Approximate values: calculated results with some random noise added.

Question: For a pair made of an O vacancy and an O vacancy (V_O–V_O) in cubic scandium oxide, what is the association energy (isolated defects minus complex) for V_O^• + V_O^• -> (V_O–V_O)^•• in approximate PBE0? Answer: about -0.09 eV.
[approximate DFT (r2SCAN)] The association energy (isolated defects minus complex) for Cd_Ga^× + Sc_Ga^× -> (Cd_Ga–Sc_Ga)^× for Cd on Ga's site next to Sc on Ga's site in wurtzite GaN (P63mc) is 0.00 eV.
[approximate hybrid DFT (HSE06)] The association energy (isolated defects minus complex) for Fermi level at the host's own trapped hole's level for a pair made of Sr replacing Hf and Al replacing Hf (Sr_Hf–Al_Hf) in baddeleyite-type hafnium oxide (remark: the host may rearrange around Al_Hf–Sr_Hf(+1); a lower state of Al_Hf–Sr_Hf(+1) may be missing; the host may rearrange around Al_Hf(+1); the host may rearrange around Sr_Hf(+2)) is about 1.08 eV.
For a pair made of the vacancy and a substitutional B impurity (V_C–B_C) in diamond (carbon), the association energy (isolated defects minus complex) for Fermi energy at the valence band edge expected from approximate hybrid DFT (HSE06) is 3.03 eV.
With approximate DFT (r2SCAN), the association energy (isolated defects minus complex) for La_Zr′ + N_O^• -> (La_Zr–N_O)^× for La on Zr's site next to N on O's site in monoclinic ZrO2 (P21/c) is 0.8 eV.
Within approximate PBE0, the association energy (isolated defects minus complex) for V_N^• + H_i^• -> (V_N–H_i)^•• for a pair made of an interstitial H atom and a N vacancy (H_i–V_N) in 2H-aluminum nitride (remark: the atom fills the vacancy) comes to about 1.21 eV.
If you need the association energy (isolated defects minus complex) for Al_In^× + Mo_In^• -> (Al_In–Mo_In)^• for a pair made of Mo replacing In and Al replacing In (Mo_In–Al_In) in cubic indium oxide, approximate DFT (r2SCAN) gives 0.03 eV.
For a pair made of Te replacing As and Te replacing As (Te_As–Te_As) in ZB gallium arsenide, the approximate hybrid DFT (HSE06) association energy (isolated defects minus complex) for Fermi energy at the conduction band edge is about -0.17 eV.
Turning to a pair made of Li replacing Ga and Be replacing Ga (Li_Ga–Be_Ga) in monoclinic gallium oxide (remark: the host may rearrange around Be_Ga–Li_Ga(+2)), the approximate PBE0 association energy (isolated defects minus complex) for Be_Ga^• + Li_Ga^• -> (Be_Ga–Li_Ga)^•• amounts to about 0.5 eV.
For reference, the approximate hybrid DFT (HSE06) association energy (isolated defects minus complex) for Si_Al^• + H_i′ -> (Si_Al–H_i)^× for a pair made of an interstitial H atom and Si replacing Al (H_i–Si_Al) in B3 aluminum arsenide is about 0.27 eV.
The approximate hybrid DFT (HSE06) functional places the association energy (isolated defects minus complex) for C_O′ + C_O^× -> (C_O–C_O)′ for C on O's site next to C on O's site in α-Al2O3 (R-3c) (remark: a level of C_O–C_O may be missing) at 2.57 eV.
